{"compound": "(H₃O)₄(YO₄)₂·9H₂O", "space_group": "Cm", "method": "ML-r2SCAN+rVV10", "effective mass (holes) [mₑ]": 23.6}
{"compound": "SnNb7V7SiO32", "space_group": "P1", "method": "ML-r2SCAN+U", "effective mass (holes) [mₑ]": 16.8}
{"compound": "BaSrCdSbP", "space_group": "Cmc21", "method": "ML-r2SCAN+rVV10", "effective mass (holes) [mₑ]": 0.39}
{"compound": "C9H10ClFO2S", "space_group": "P-1", "method": "ML-r2SCAN+rVV10", "effective mass (holes) [mₑ]": 9.5}
{"compound": "Tl₄RbBr₂Cl₃", "space_group": "Immm", "method": "ML-r2SCAN+rVV10", "effective mass (holes) [mₑ]": 0.69}
{"compound": "BaZrO₇Te₂", "space_group": "Ama2", "method": "ML-r2SCAN+rVV10", "effective mass (holes) [mₑ]": 1.80}
{"compound": "Ga₈Mg₃As₁₀", "space_group": "P3m1", "method": "ML-r²SCAN", "effective mass (holes) [mₑ]": 0.61}
{"compound": "Ag3TlSe2", "space_group": "R-3c", "method": "ML-r2SCAN+rVV10", "effective mass (holes) [mₑ]": 0.54}